A fitted model's guesses for known or invented materials:

La13Bi7Au16 (P1), (10-2) surface | ML-r²SCAN | tensile surface stress averaged over directions: 0.8 N/m
LaNi2AsP (P4/nmm), (001) surface | ML-r²SCAN | tensile surface stress averaged over directions: 1.5 N/m
tetragonal MgSc3N4 (101) (I4/mmm, tetragonal) | ML-r²SCAN | tensile surface stress averaged over directions: -0.2 N/m
Ca3PuGe2RuRh2 (C2), (11-2) surface | ML-r²SCAN | tensile surface stress averaged over directions: 1.1 N/m